Neural-network predictions for real and hypothetical materials (not simulated directly):

According to ML-r2SCAN, hexagonal Ti5AlCl4 (space group #194) has a bulk modulus of 36.1 GPa.

At the ML-r2SCAN level, trigonal Zr6ScZn2Bi2Sb2 (space group #164) shows a bulk modulus of 100 GPa.